{"formula": "AlGeTe3", "sg": "No. 162", "case": "V_Al center", "xc": "ML-r2SCAN with HSE06 band edges", "remark": "further charges may be stable", "E(+/0) - E_VBM [eV]": 0.40}
{"formula": "CuBa2Te3", "sg": "No. 12", "case": "Co_Cu center", "xc": "ML-DFT-HSE06", "remark": "further charges may be stable", "E(+/0) - E_VBM [eV]": 0.48}
{"formula": "La2AsN", "sg": "P2/c", "case": "interstitial H", "xc": "ML-DFT-HSE06", "remark": "further charges may be stable", "E(+/0) - E_VBM [eV]": 0.71}
{"formula": "BGaO3", "sg": "No. 167", "case": "Ta_Ga center", "xc": "ML-DFT-HSE06", "remark": "further charges may be stable", "E(+/0) - E_VBM [eV]": 5.13}